formula, space group, system, theory, electron work function [eV]
Mg3Ni4Sn2, P-3m1, (10-12) surface, ML-r2SCAN, 4.05
Sc₃HgB₅(011̄2), R3̄m, -, ML-r2SCAN, 3.66
Nb₆SiC₃(100), P4/mmm, -, ML-r2SCAN, 3.71
Sr₂Au₆Si(110), Fm3̄m, -, ML-r2SCAN, 3.78
ZrAl3, Pm-3m, (100) surface, ML-r2SCAN, 4.22
Zr3Ta8C7, P-3m1, (0001) surface, ML-r2SCAN, 4.76
LaTi2Pt2, I4/mmm, (100) surface, ML-r2SCAN, 3.46
FeIrAl₂(110), I4/mmm, -, ML-r2SCAN, 4.72
BaPtIn₄(211), Pmma, -, ML-r2SCAN, 3.65
TiZn₂Rh(212), P4/mmm, -, ML-r2SCAN, 4.14
Ti2CuPdO4, Pmm2, (001) surface, ML-r2SCAN, 5.13
Y₃Ni₃Zn₈(103), Immm, -, ML-r2SCAN, 3.71